Estimates, from a fitted model

ML-estimated energy gap [eV]:
AlBr4KO12 = 5.2
KSbTe2 = 0.50
Ba3Nb2Zn0.5Cd0.5O9 = 3.7
CdNa2S6Si2 = 3.3
Zr0.9Ga0.1Se2 = 1.0
FeH5C3BrO5 = 3.2
O4S3Sm4 = 2.6
AgBiF2S6 = 1.6
CeFe3.76Pd0.24P12 = 0.11
CdRbS3Yb = 2.7
ErNaS3Sr = 3.8
Gd2SnZn0.94Co0.06O6 (#14) = 4.0
KScSe2 (#166) = 2.5
Hg0.15Ca1.85PI = 2.3
BiO8Te2V = 2.4
AgGaMg2Se4 = 2.4
SiS0.7Se1.3 = 2.4
BiBr0.8Cl0.2O = 2.8
Mn2S2Tl = 1.9
CdCu2O3SeSn = 1.1
I2O4PtS2 = 1.8
LiNdSe4Si (#40) = 2.6
C3Cu = 2.6
CdK2O4Si = 4.3
Rb2Hg3I8 = 2.5
Al2BaGeSe6 = 2.5
FeC2Ag4H2 (Pnnm) = 1.5
PrLuSe2.94Te0.06 = 1.5
GdS9Sc3Te = 1.7
Ag2.09Zn1.06Ge0.8075Zr0.1425Se4 = 1.7
In1.85Cu0.39Se2.61 = 1.1
Co6Ge6H12O24 = 3.6